Learned estimates of DFT results

At the ML-r²SCAN+rVV10 shifted to the HSE06 gap level, Rb3CuCl5 in Ibam shows a Abbe number of 12.4.

At the ML-DFT (r2SCAN) level, BaY in P-6m2, No. 187 shows a reflectance (550 nm) of 53.6 %.

According to ML-DFT (r2SCAN), Ca$_{9}$Zr$_{2}$Te$_{3}$O$_{22}$ in Pca2$_{1}$, No. 29 has an elastic constant (C66) of 66.4 GPa.

At the ML-r²SCAN+rVV10 shifted to the HSE06 gap level, C11H12O7Se in P21/m shows an onset of direct absorption at 1 per μm of 4.42 eV.

According to ML-DFT (r2SCAN), Ni4CuGa in C2/m has a resistivity times mean free path of 8.3 ×10⁻¹⁶ Ω m².

According to ML-DFT (r2SCAN), La$_{12}$Zr$_{3}$Sc$_{9}$Sn$_{8}$ in P6mm, No. 183 has a least unscreened plasma energy over polarisations of 1.22 eV.

At the ML-DFT (r2SCAN) level, Se$_{4}$Pt$_{3}$ in R3, No. 146 shows a cohesive energy of 4.26 eV/atom.

According to ML-DFT (r2SCAN), Mn$_{2}$CrI$_{4}$Br$_{2}$ in C2/m, No. 12 has a largest atomic moment of 4.4 μB.

According to ML-DFT (r2SCAN), Cr2MnAuN in Pmm2 has a resistivity times mean free path of 23.4 ×10⁻¹⁶ Ω m².

At the ML-DFT (r2SCAN) level, Ba2Ca2Au3 in C2/m (remark: probably metallic, and in good metals electrons carry most of the heat) shows a minimum lattice thermal conductivity of 0.280 W/(m K).

According to ML-DFT (r2SCAN), ScPdIn in P6$_{3}$/mmc, No. 194 (remark: probably metallic, and in good metals electrons carry most of the heat) has a minimum lattice thermal conductivity of 0.689 W/(m K).

According to ML-r²SCAN+rVV10, CsTl$_{2}$InCl$_{6}$ in R-3, No. 148 has a predicted least direct gap with spin-orbit coupling of 4.09 eV.

At the ML-DFT (PBEsol) level, BiCdZnO2(AsO4) in P21/c shows a net moment of 0.000 μB per atom.

According to ML-DFT (r2SCAN), In$_{2}$Cr in I4/mmm, No. 139 has a log moment slope with log volume of 0.57.

According to ML-DFT (r2SCAN), Zr4AgAl in I422 has a reflectance (633 nm) of 59.3 %.

According to ML-DFT (r2SCAN), Y8NbNi2 in C2/m has a cohesive energy of 4.47 eV/atom.

According to ML-r²SCAN+rVV10, KNaHfF6 in P-31c (at 300 K) has a four phonon percent of heat carrying phonons scattering of 20.0.

According to ML-r²SCAN+U, Zn$_{4}$InB$_{4}$MoO$_{13}$ in P-1, No. 2 has a predicted least direct gap of 2.31 eV.

According to ML-DFT (r2SCAN), Y$_{2}$HfLaAg$_{4}$ in P2/m, No. 10 has a states at Fermi level with spin-orbit coupling of 0.74 per eV per atom.

According to ML-r²SCAN+rVV10 shifted to the HSE06 gap, KIn2AgTe4 in R3m has a refractive index at 589 nm (across c) of 3.14.

According to ML-DFT (r2SCAN), Ti3MnAgPt3 in P-3 has a states at Fermi level of 0.64 per eV per atom.

According to ML-DFT (r2SCAN), SrHf$_{2}$B$_{2}$O$_{8}$ in Pnma, No. 62 has a hole Frohlich coupling of 8.7.

At the ML-DFT (r2SCAN) level, CoNi$_{4}$Rh in C2/m, No. 12 shows a net moment of 0.993 μB per atom.

At the ML-DFT (r2SCAN) level, Mn2Ag2Pd in P-3 shows a mean sound speed of 2.33 km/s.

According to ML-DD-RSH-CAM, a Cl-for-O substitution ($\mathrm{Cl_{O}}$) in beta-zinc oxalate (remark: further charges may be stable) has a transition level below conduction band (0/-1) of 1.28 eV.

According to ML-r²SCAN+rVV10, the AgOSeCl(100) surface in P2$_{1}$/m, No. 11 has a predicted gap at face of 1.64 eV.

At the ML-r²SCAN+rVV10 level, Ga$_{2}$S$_{3}$ (gallium(III) sulfide) in P4$_{2}$/mbc, No. 135 shows a hole density of states mass of 3.18 m_e.

At the ML-DFT (r2SCAN) level, BaRh2Al2B in P4/mmm shows a resistivity times mean free path of 19.9 ×10⁻¹⁶ Ω m².

At the ML-r²SCAN+rVV10 with HSE06 band edges level, tetragonal BaNb$_{7}$O$_{9}$(001)/tetragonal YPO$_{4}$(110) (remark: this method failed a lab check) shows a hole barrier of 5.26 eV.

According to ML-r²SCAN+U, Ba$_{2}$FeF$_{7}$ in P2$_{1}$/c, No. 14 has a predicted gap slope with log volume of 0.45 eV.

According to ML-r²SCAN+rVV10, Ag5RuPt3 in Cm has a lowest plasma frequency of 2.78 eV.

At the ML-r²SCAN+rVV10 level, C8H5NO2 in P-1 shows a distance to the next conduction band of 0.12 eV.